Q: What does ML-r²SCAN+U give for Fe₃TiSb₂(PSe₄)₆ [#1]?
A: The total magnetic moment per atom is 0.009 μB/atom.

Task: estimate the ML-DFT (r2SCAN) result for Tm₃ScCr₃Ni₂Ge₇ [#65].
Answer: crystallographic density D_x 8.13 g/cm³